Estimates, from a fitted model

Columns: ML-estimated hardness [HV]; ML-estimated formation enthalpy [eV/at.]
HfScNb intermetallic: 235 -0.07
Ho₀.₉Tm₀.₁Al₂ intermetallic: 429 -0.53
HfNbTaCeVC5: 2191 -0.71
Ni₀.₉₉Pd₀.₀₇₉₂Rh₀.₀₀₀₈Se₂ (nickel palladium rhodium selenide) (space group P3̄m1): 261 -0.33
Ti₀.₃₈W₀.₆₂C (titanium tungsten carbide): 3043 -0.49
FeO₄ (iron oxide) (space group Pnnm): 176 -0.50
NaAlS2: 162 -1.47
Ni₀.₀₂₈₈Pt₀.₀₀₁₂As₁.₉₄Te₂.₉₄: 149 -0.05
PrMgAu intermetallic: 298 -0.66
GaFeCoPt: 378 -0.33
C1 Mg1 Si2 Sr1: 635 -0.25
Mo2TiAuC2: 790 -0.35
ErMo2Si2 (space group I4/mmm): 725 -0.59
Sn₄PbTe₃ (tin lead telluride): 85 -0.25
B1 Ba1 H5: 199 -0.48
TiB₁.₇₅Co₀.₂₅ (space group P6/mmm): 2491 -0.97